## monoclinic NiLuBiO4 (space group No. 10)
ML-r²SCAN results
remark: without LO-TO splitting
highest-frequency Γ mode without LO–TO splitting: 592 cm-1

## amorphous Hf63Nb34B3 oxide
ML-r2SCAN with HSE06's shift results
remark: a learned potential made the glass; this method failed a lab check
predicted E_g (Tauc): 4.3 eV

## Co(SGeN)2 (space group C2/m)
ML-r2SCAN+rVV10 and PBEsol+U results
total (electronic + ionic) dielectric constant: 11

## amorphous MgO–Al2O3 (86.4 mol% MgO, 13.6 mol% Al2O3)
ML-r2SCAN+rVV10 results
remark: a learned potential made the glass
formation energy: -3.0 eV per atom

## amorphous ZnO–ZrO2 (60 mol% ZnO, 40 mol% ZrO2)
ML-r2SCAN+rVV10 results
remark: a learned potential made the glass
Young's modulus: 110 GPa

## hexagonal Al6MnSi2 (space group No. 189), (11-20) face
ML-r²SCAN results
electron work function: 4.2 eV

## cubic MnS (space group No. 225)
ML-r2SCAN, quasi-harmonic to first order results
mean linear thermal expansion coefficient at room temperature from r2SCAN: 15 ×10⁻⁶ K⁻¹

## monoclinic CrAs4 (space group No. 15)
ML-DFT-LDA results
B_0: 100 GPa

## Au3S (space group P-31m)
ML-HSE results
predicted E_g: 0.0 eV

## Y3Ti on amorphous SiO2
ML-r²SCAN results
remark: a learned potential made the glass
W_sep (unrelaxed): 3.6 J m⁻²

## amorphous Hf72B28 oxide
ML-r²SCAN results
remark: a learned potential made the glass
static relative permittivity: 15

## tetragonal BiAl2Sb (space group No. 122), Sb-site C
ML-r2SCAN+rVV10 with HSE06 band edges results
remark: further charges may be stable
(0/−1) charge transition level above the VBM: 0.0 eV

## orthorhombic AgFeS2O6 (space group No. 33)
ML-HSE results
predicted E_g: 2.9 eV

## Ti(0001)/ZrN(001) interface
ML-r2SCAN+rVV10 results
remark: this method failed a lab check
ideal work of separation (W_sep): 3.3 J m⁻²

## I4/m Ti5Se4(100) on Fm-3m Be2C(111)
ML-r2SCAN+rVV10 results
remark: this method failed a lab check
separation work: 0.3 J m⁻²

## Co16Sb3As9N4 (space group P2221)
ML-HSE results
predicted E_g: 0.0 eV

## Tl2TiF6 (space group C2/m)
ML-r²SCAN results
predicted E_g: 3.8 eV

## orthorhombic Y3SbO7 (space group No. 63)
ML-r²SCAN results
total (electronic + ionic) dielectric constant: 26

## CaS3 (space group P-421m), neutral Ca vacancy, Ca-rich
ML-r2SCAN+rVV10 results
E_f: 6.3 eV

## tetragonal HfGe2O6 (space group No. 136)
ML-r2SCAN+rVV10 results
average electron effective mass: 0.4 m_0

## orthorhombic RhSc3N (space group No. 63), neutral vacant N site, in the nitrogen-rich limit
ML-r²SCAN results
E_f: 4.2 eV

## Li2HgGeSe4 (space group I-4), (100) surface
ML-r2SCAN+rVV10 results
valence band maximum below the vacuum level: 6.0 eV

## NbIr3(100) on an AlTaO4(010) substrate
ML-r2SCAN+rVV10 with HSE06 band edges results
remark: this method failed a lab check
Schottky barrier height for electrons: 0.9 eV

## Sn2Cu2ZrPt5 (space group C2/m)
ML-r²SCAN results
remark: without LO-TO splitting
highest-frequency Γ mode without LO–TO splitting: 212 cm-1